{"compound": "junction between β-(Al0.375Ga0.625)2O3 and β-(Al0.75Ga0.25)2O3 (substrate: β-Al0.75In0.25GaO3(010))", "method": "an ML model of a dielectric-dependent hybrid+SOC", "remark": "this method failed a lab check", "valence band step from β-Al1.5Ga0.5O3 to β-Al0.75Ga1.25O3 [eV]": 0.16}
{"compound": "junction between CaSnO3 and PbHf0.5Ti0.5O3 (substrate: PbTiO3(001))", "method": "an ML model of a dielectric-dependent hybrid+SOC", "remark": "this method failed a lab check", "valence band step from PbHf0.5Ti0.5O3 to CaSnO3 [eV]": -1.76}
{"compound": "junction between β-(In0.25Ga0.75)2O3 and β-(Al0.25Ga0.75)2O3 (substrate: β-Al0.75Ga1.25O3(−201))", "method": "an ML model of a dielectric-dependent hybrid+SOC", "remark": "this method failed a lab check", "valence band step from β-Al0.5Ga1.5O3 to β-In0.5Ga1.5O3 [eV]": 0.40}
{"compound": "β-Al1.25In0.25Ga0.5O3/β-Al1.5Ga0.5O3 on β-Al0.75Ga1.25O3(010)", "method": "an ML model of a dielectric-dependent hybrid+SOC", "remark": "this method failed a lab check", "valence band step from β-Al1.5Ga0.5O3 to β-Al1.25In0.25Ga0.5O3 [eV]": 0.00}
{"compound": "junction between CaSnO3 and LaGaO3 (substrate: PbZr0.5Sn0.5O3(001))", "method": "an ML model of a dielectric-dependent hybrid+SOC", "remark": "this method failed a lab check", "valence band step from LaGaO3 to CaSnO3 [eV]": -0.63}
{"compound": "junction between BaZr0.75Sn0.25O3 and YScO3 (substrate: SrHfO3(001))", "method": "an ML model of a dielectric-dependent hybrid+SOC", "remark": "this method failed a lab check", "valence band step from YScO3 to BaZr0.75Sn0.25O3 [eV]": -0.59}
{"compound": "junction between PbZrO3 and LaScO3 (substrate: SrHf0.5Ti0.5O3(001))", "method": "an ML model of a dielectric-dependent hybrid+SOC", "remark": "this method failed a lab check", "valence band step from LaScO3 to PbZrO3 [eV]": 0.86}
{"compound": "junction between β-Al0.25In0.5Ga1.25O3 and β-(Al0.125Ga0.875)2O3 (substrate: β-Al1.5In0.25Ga0.25O3(001))", "method": "an ML model of a dielectric-dependent hybrid+SOC", "remark": "this method failed a lab check", "valence band step from β-Al0.25Ga1.75O3 to β-Al0.25In0.5Ga1.25O3 [eV]": 0.25}
{"compound": "LaAl0.25In0.75O3/PbZrO3 on PbSnO3(001)", "method": "an ML model of a dielectric-dependent hybrid+SOC", "remark": "this method failed a lab check", "valence band step from PbZrO3 to LaAl0.25In0.75O3 [eV]": -0.71}
{"compound": "SrZr0.25Ti0.75O3/Ba0.5Pb0.5TiO3 on KSbO3(001)", "method": "an ML model of a dielectric-dependent hybrid+SOC", "remark": "this method failed a lab check", "valence band step from Ba0.5Pb0.5TiO3 to SrZr0.25Ti0.75O3 [eV]": -0.92}
{"compound": "junction between Ca0.5Pb0.5Zr0.5Hf0.5O3 and CaSnO3 (substrate: La0.5Bi0.5Ga0.75Sc0.25O3(001))", "method": "an ML model of a dielectric-dependent hybrid+SOC", "remark": "this method failed a lab check", "valence band step from CaSnO3 to Ca0.5Pb0.5Zr0.5Hf0.5O3 [eV]": 1.95}
{"compound": "junction between BiGaO3 and PbHfO3 (substrate: KNbO3(001))", "method": "an ML model of a dielectric-dependent hybrid+SOC", "remark": "this method failed a lab check", "valence band step from PbHfO3 to BiGaO3 [eV]": 0.09}
{"compound": "KNbO3/LaInO3 on GdScO3(001)", "method": "an ML model of a dielectric-dependent hybrid+SOC", "remark": "this method failed a lab check", "valence band step from LaInO3 to KNbO3 [eV]": -0.12}
{"compound": "junction between SrZr0.5Sn0.5O3 and PbSnO3 (substrate: Ba0.5Pb0.5Ti0.25Ge0.75O3(001))", "method": "an ML model of a dielectric-dependent hybrid+SOC", "remark": "this method failed a lab check", "valence band step from PbSnO3 to SrZr0.5Sn0.5O3 [eV]": -1.13}
{"compound": "K0.5Ag0.5NbO3/K0.5Ag0.5TaO3 on Ba0.5Sr0.5TiO3(001)", "method": "an ML model of a dielectric-dependent hybrid+SOC", "remark": "this method failed a lab check", "valence band step from K0.5Ag0.5TaO3 to K0.5Ag0.5NbO3 [eV]": 0.21}
{"compound": "junction between La0.5Bi0.5ScO3 and SrSnO3 (substrate: SrZr0.75Hf0.25O3(001))", "method": "an ML model of a dielectric-dependent hybrid+SOC", "remark": "this method failed a lab check", "valence band step from SrSnO3 to La0.5Bi0.5ScO3 [eV]": 1.23}
{"compound": "junction between KTaO3 and LaScO3 (substrate: PbTiO3(001))", "method": "an ML model of a dielectric-dependent hybrid+SOC", "remark": "this method failed a lab check", "valence band step from LaScO3 to KTaO3 [eV]": -0.24}
{"compound": "PbZr0.25Ti0.75O3/PbSnO3 on GdScO3(001)", "method": "an ML model of a dielectric-dependent hybrid+SOC", "remark": "this method failed a lab check", "valence band step from PbSnO3 to PbZr0.25Ti0.75O3 [eV]": 0.45}
{"compound": "β-Al0.5In0.5GaO3/β-Al0.75Ga1.25O3 on β-AlGaO3(010)", "method": "an ML model of a dielectric-dependent hybrid+SOC", "remark": "this method failed a lab check", "valence band step from β-Al0.75Ga1.25O3 to β-Al0.5In0.5GaO3 [eV]": 0.28}
{"compound": "junction between NaSbO3 and LaAlO3 (substrate: CaTiO3(001))", "method": "an ML model of a dielectric-dependent hybrid+SOC", "remark": "this method failed a lab check", "valence band step from LaAlO3 to NaSbO3 [eV]": -0.98}
{"compound": "junction between KTaO3 and SrHf0.75Ti0.25O3 (substrate: PbZr0.5Ti0.5O3(001))", "method": "an ML model of a dielectric-dependent hybrid+SOC", "remark": "this method failed a lab check", "valence band step from SrHf0.75Ti0.25O3 to KTaO3 [eV]": 0.21}
{"compound": "β-Al0.75Ga1.25O3/β-Al1.5Ga0.5O3 on β-Ga2O3(001)", "method": "an ML model of a dielectric-dependent hybrid+SOC", "remark": "this method failed a lab check", "valence band step from β-Al1.5Ga0.5O3 to β-Al0.75Ga1.25O3 [eV]": 0.23}
{"compound": "junction between β-(Al0.75In0.25)2O3 and β-AlGaO3 (substrate: β-Al0.5Ga1.5O3(010))", "method": "an ML model of a dielectric-dependent hybrid+SOC", "remark": "this method failed a lab check", "valence band step from β-AlGaO3 to β-Al1.5In0.5O3 [eV]": -0.23}
{"compound": "junction between SrSnO3 and YScO3 (substrate: LaInO3(001))", "method": "an ML model of a dielectric-dependent hybrid+SOC", "remark": "this method failed a lab check", "valence band step from YScO3 to SrSnO3 [eV]": -0.72}
{"compound": "junction between Sr0.5Ca0.5SnO3 and SrSnO3 (substrate: SrTiO3(001))", "method": "an ML model of a dielectric-dependent hybrid+SOC", "remark": "this method failed a lab check", "valence band step from SrSnO3 to Sr0.5Ca0.5SnO3 [eV]": 0.00}
{"compound": "junction between CaSn0.5Ti0.5O3 and Sr0.5Pb0.5TiO3 (substrate: La0.5Y0.5ScO3(001))", "method": "an ML model of a dielectric-dependent hybrid+SOC", "remark": "this method failed a lab check", "valence band step from Sr0.5Pb0.5TiO3 to CaSn0.5Ti0.5O3 [eV]": -1.42}
{"compound": "junction between BiGaO3 and BaSn0.5Ti0.5O3 (substrate: SrTiO3(001))", "method": "an ML model of a dielectric-dependent hybrid+SOC", "remark": "this method failed a lab check", "valence band step from BaSn0.5Ti0.5O3 to BiGaO3 [eV]": 1.21}
{"compound": "BiAl0.75Sc0.25O3/SrSnO3 on GdScO3(001)", "method": "an ML model of a dielectric-dependent hybrid+SOC", "remark": "this method failed a lab check", "valence band step from SrSnO3 to BiAl0.75Sc0.25O3 [eV]": 1.35}
{"compound": "junction between β-Al0.25In0.25Ga1.5O3 and β-Al0.5In0.5GaO3 (substrate: β-Al0.5In0.25Ga1.25O3(−201))", "method": "an ML model of a dielectric-dependent hybrid+SOC", "remark": "this method failed a lab check", "valence band step from β-Al0.5In0.5GaO3 to β-Al0.25In0.25Ga1.5O3 [eV]": -0.28}
{"compound": "junction between K0.5Na0.5TaO3 and CaSnO3 (substrate: NaNbO3(001))", "method": "an ML model of a dielectric-dependent hybrid+SOC", "remark": "this method failed a lab check", "valence band step from CaSnO3 to K0.5Na0.5TaO3 [eV]": 0.50}
{"compound": "junction between β-Al0.25In0.5Ga1.25O3 and β-Ga2O3 (substrate: β-AlGaO3(−201))", "method": "an ML model of a dielectric-dependent hybrid+SOC", "remark": "this method failed a lab check", "valence band step from β-Ga2O3 to β-Al0.25In0.5Ga1.25O3 [eV]": 0.43}
{"compound": "junction between LaGaO3 and K0.5Ag0.5TaO3 (substrate: AgSbO3(001))", "method": "an ML model of a dielectric-dependent hybrid+SOC", "remark": "this method failed a lab check", "valence band step from K0.5Ag0.5TaO3 to LaGaO3 [eV]": -0.33}